Q: What does ML-r2SCAN+rVV10 give for BL GaBr2 (remark: this method failed a lab check)?
A: The ideal work of separation is 0.182 J/m².

Q: What does ML-r2SCAN+rVV10 give for BL LiC2NH2I (remark: this method failed a lab check)?
A: The ideal work of separation is 0.241 J/m².

Task: estimate the ML-r2SCAN+rVV10 result for BL SnPS4 (remark: this method failed a lab check).
Answer: ideal work of separation 0.238 J/m²

Q: What does ML-r2SCAN+rVV10 give for bilayer VCl3 (remark: this method failed a lab check)?
A: The ideal work of separation is 0.199 J/m².